{"compound": "Zr(AsO4)F", "space_group": "C2/c", "method": "ML-hybrid DFT (HSE06)", "estimated E_g [eV]": 6.20}
{"compound": "BaSrCaP2", "space_group": "P2/c", "method": "ML-hybrid DFT (HSE06)", "estimated E_g [eV]": 1.94}
{"compound": "Ba2AlTeO6", "space_group": "I4/mmm", "method": "ML-hybrid DFT (HSE06)", "estimated E_g [eV]": 0.00}
{"compound": "SrRhF6", "space_group": "R-3m", "method": "ML-hybrid DFT (HSE06)", "estimated E_g [eV]": 2.14}
{"compound": "TlNbCl3", "space_group": "R-3", "method": "ML-hybrid DFT (HSE06)", "estimated E_g [eV]": 1.31}
{"compound": "PbTiO(PO4)", "space_group": "C2/c", "method": "ML-hybrid DFT (HSE06)", "estimated E_g [eV]": 2.93}
{"compound": "Li5SbO5", "space_group": "P21", "method": "ML-hybrid DFT (HSE06)", "estimated E_g [eV]": 4.88}
{"compound": "KCu2AsS4", "space_group": "C2221", "method": "ML-hybrid DFT (HSE06)", "estimated E_g [eV]": 1.92}
{"compound": "Sr7NbTi4O17F", "space_group": "Pc", "method": "ML-hybrid DFT (HSE06)", "estimated E_g [eV]": 3.58}
{"compound": "CuTa2O6", "space_group": "C2/m", "method": "ML-hybrid DFT (HSE06)", "estimated E_g [eV]": 3.77}
{"compound": "Sr2PdPtSn4", "space_group": "Amm2", "method": "ML-hybrid DFT (HSE06)", "estimated E_g [eV]": 0.00}
{"compound": "LaPO4", "space_group": "I41/a", "method": "ML-DD-RSH-CAM with spin-orbit coupling", "estimated E_g [eV]": 9.23}